Estimates, from a fitted model

# ML-estimated enthalpy of formation [eV/atom]; ML-estimated volume per atom [Å³ per atom]; ML-estimated Young modulus [gigapascals]; ML-estimated Debye temperature [K]
Nb2SO8: -2.29 13.18 116 434
K2SnCl4: -1.75 29.9 20.0 184
MgClF: -3.04 16.23 73 425
NaGaH2CO5: -1.71 10.15 68 438
HoSeF: -3.13 20.8 97 274
AlPd3: -0.67 14.33 170 325
Cu13Si4 (Pbam, No. 55): -0.09 11.93 168 390
Tl2TiCl6: -1.52 26.3 25.7 158
Hf0.6Ta2.4Ge: -0.41 17.61 252 301
AgGeON: -0.56 14.27 84 302
CaH3Na: -0.49 13.30 61 531
Rb2TlBr3: -1.61 38.6 16.7 118
Mg3WN4: -1.00 12.80 161 514
Pmna MnPdO2: -1.43 11.80 138 390
Cu1.8Se0.92O0.08: -0.19 16.42 39.5 183
La2ZrO5 (P2_1/c, No. 14): -3.83 15.57 160 419
As4Ga2Sr3: -0.97 26.7 70 259
TiCu2: -0.11 13.34 145 372
Cs3Be5H13: -0.22 14.76 35.3 317
CaS2: -1.64 21.5 81 377
Nb2.6Ni10.4: -0.24 11.99 242 395
Na2Pd3I8: -0.60 34.0 15.6 112
SrB: -0.22 25.9 50.0 278
TlIO2F2: -1.11 18.07 26.3 151
KH2BrO: -1.41 17.98 21.2 218
Pd3N: 0.08 12.65 143 273
Cu2GeO3: -1.17 12.28 68 319
Pd3Sn2O2: -0.93 15.72 85 220
Ba3EuCl8: -2.89 29.8 36.1 199
LuZn3: -0.37 17.79 119 293
Ti2InNi: -0.32 16.36 136 334
Ni6Ge5: -0.31 13.03 174 380